Surrogate-model predictions

Compound, Method, Remark, Result
C15 MgCu2(111) grown on hexagonal NbN(10-12), surrogate r²SCAN+rVV10, -, work of separation per unit area 3.25 J/m^2
Pt(001) on BaF2(110) (fluorite structure), surrogate r²SCAN+rVV10, this method failed a lab check: a work of adhesion's change between two substrates, interface separation energy 0.54 J/m^2
trigonal Ti6O(10-10) grown on β-Ta2N(0001), surrogate r²SCAN+rVV10, -, work of separation per unit area 4.69 J/m^2
hexagonal WC(10-10) grown on cubic K2SiF6(111), surrogate r²SCAN+rVV10, this method failed a lab check: work of separation, work of separation per unit area 0.32 J/m^2
cubic VN(100) grown on perovskite LaLuO3(001), surrogate r²SCAN+rVV10, this method failed a lab check: work of separation, work of separation per unit area 1.43 J/m^2
Pt3Sn(111) on C(0001) (graphite structure), surrogate r²SCAN+rVV10, this method failed its lab check, interface separation energy 0.44 J/m^2
orthorhombic NbB(010) grown on cubic Cs2PtCl6(100), surrogate r²SCAN+rVV10, this method failed a lab check: work of separation, work of separation per unit area 0.55 J/m^2
Pm-3m SrTl(111) on Pm-3m PrB6(111), surrogate r²SCAN+rVV10, -, work of separation per unit area 1.47 J/m^2